- Ca3AsP (space group No. 14): ML-r2SCAN+rVV10 predicted VBM–CBM gap 1.5 eV
- Zn3PtCa4 (space group No. 6): ML-DFT-r2SCAN bulk modulus 40 GPa